# Values estimated by a neural network for possibly hypothetical materials (not calculations)

With an ML model of the study of adsorption in HSE06+D4 (starting from r2SCAN+rVV10's structures), we obtain for the (401) surface of Li3CeY2S6 [C2/m] an adsorption energy of sulfur from HSE06 with the D4 dispersion correction of -0.61 eV.

With ML-r2SCAN, we obtain for the (001) face of thallium lithium cobalt sulfide TlLiCo2S4 [I-42m, #121] (from the bulk band edges) a VBM depth below vacuum of 5.12 eV.

Calculations on the (311) face of holmium magnesium telluride Ho2MgTe4 [Fd-3m, #227] (from the bulk band edges) with ML-r2SCAN+rVV10 (remark: 4f levels left out) yield a VBM depth below vacuum of 5.59 eV.

Calculations on the Au(110)/1L-PtS2 junction with ML-r2SCAN+rVV10 yield a rigid work of separation of 0.92 J/m².

With ML-HSE06, we obtain for Ca2LaGa3GeSn2O14 [C2, #5] a static dielectric constant of 18.3.

With ML-r2SCAN+D3, we obtain for amorphous Ga–Ge–S (11 at.% Ga, 33 at.% Ge and 56 at.% S) (remark: a learned potential made the glass) an estimated gap without tail states of 1.99 eV.

With ML-HSE06+SOC, we obtain for In0.125Al0.75Ga0.125As/GaAs0.9375Sb0.0625 on GaAs(001) (remark: this method failed a lab check) a valence-band offset (In0.125Al0.75Ga0.125As minus GaAs0.9375Sb0.0625) of -0.49 eV.

Calculations on intermetallic PtMg2Ir [P4/mmm, #123] with ML-PBEsol yield a shear modulus of 79 GPa.

Calculations on amorphous Y-Hf-Al-O-N (cation ratio Y:Hf:Al = 44:39:17, N/(N+O) = 0.41) with ML-r2SCAN with HSE06's shift (remark: a learned potential made the glass; this method failed a lab check) yield an estimated optical band gap Eg from the Tauc plot of 3.55 eV.

With ML-HSE06, we obtain for Al7GaPt4Ni4O24 [P-1, #2] a clamped-ion dielectric permittivity ε(∞) of 4.38.

Calculations on the manganese iron palladium sulfide MnFe2Pd2S5 [C2/m, #12] with ML-PBEsol+SOC yield a bulk resistivity at room temperature of 113 μΩ-cm.

With ML-r2SCAN, we obtain for LaNi on a-ZrO2 (remark: a learned potential made the glass; this method failed a lab check) an effective work function (EWF) of 3.57 eV.

Calculations on the junction between GaAsSb (Sb content 12.5%) and GaAsSb (Sb content 43.75%) on a (110) Hg0.4375Mg0.5625Se substrate with ML-HSE06+SOC (remark: this method failed a lab check) yield a conduction-band offset (GaAs0.5625Sb0.4375 minus GaAs0.875Sb0.125) of 0.29 eV.

Calculations on the yttrium gallium silicide Y5GaSi3 [P63/mcm, #193] with ML-r2SCAN yield a bulk modulus of 73 GPa.

With ML-r2SCAN, we obtain for the copper zinc vanadium oxide CuZnV4O12 [C2/c, #15] (remark: without LO-TO splitting) a top zone-centre optical mode of 1008 cm⁻¹.

With ML-r2SCAN+rVV10 with HSE06 band edges, we obtain for a Te vacancy defect in barium mercury indium telluride BaHgIn2Te4 [P4/nbm, #125] (growth conditions giving the lowest defect formation energy) (remark: further charges may be stable) a formation energy with the Fermi level at midgap of 1.34 eV.

With ML-r2SCAN, we obtain for F2ZnN [R-3m, #166] a shear modulus of 15.2 GPa.

Calculations on olivine-structured BeAl2O4(100) with a Pb(111) overlayer with ML-r2SCAN+rVV10 with HSE06 band edges yield an Ec − EF at the interface of 4.86 eV.

With ML-r2SCAN, we obtain for the lanthanum copper arsenide LaCu3As3 [R-3, #148] a shear modulus of 25.8 GPa.

Calculations on intermetallic Ti8Cu3Al [P4/mmm, #123] with ML-r2SCAN yield a bulk modulus of 129 GPa.

With ML-r2SCAN, we obtain for Yb8YB7O24 [R-3m] a heat of formation of -3.22 eV/atom.

Calculations on the (110) face of Al2Ca2SiO7 [P21, #4] with ML-r2SCAN yield a surface energy per unit area of 1.31 J/m².

Calculations on amorphous S oxynitride with 23% N with ML-r2SCAN (remark: a learned potential made the glass) yield a formation energy of -1.62 eV/atom.

Calculations on amorphous Ca-Si-O-N (cation ratio Ca:Si = 55:45, N/(N+O) = 0.18) with ML-r2SCAN+rVV10 (remark: a learned potential made the glass) yield a formation energy of -2.89 eV/atom.

Calculations on baryte-structured BaSO4(001) with a Co(0001) overlayer with ML-r2SCAN+rVV10 with HSE06 band edges yield an Ec − EF at the interface of 4.04 eV.

Calculations on Ge2AsS2 [C2/m, #12] with ML-vdW-DF-cx yield an estimated Eg of 0.00 eV.

With ML-r2SCAN, we obtain for the yttrium tantalum tungsten oxide Y2TaW3O13 [P4mm, #99] a heat of formation of -2.78 eV/atom.

With ML-r2SCAN, we obtain for the hafnium antimonide Hf2Sb3 [R-3, #148] a bulk modulus of 73 GPa.

With ML-HSE06, we obtain for the aluminum iridium oxide AlIrO4 [I41md, #109] an estimated Eg of 0.95 eV.

Calculations on Li(110) (Im-3m) deposited on Mg2Ge(111) (Fm-3m) with ML-r2SCAN+rVV10 with HSE06 band edges (remark: this method failed a lab check) yield an Ec − EF at the interface of -0.12 eV.

Calculations on Ga on the Cd site in Ga4CdAs4S [R3m, #160] with ML-r2SCAN with HSE06 band edges (remark: further charges may be stable) yield a (+/0) thermodynamic transition level above the valence band edge of 1.24 eV.

With ML-HSE06, we obtain for O on F's site in GeF4 [Fdd2] (remark: further charges may be stable) a (0/-) thermodynamic transition level above the valence band edge of 4.43 eV.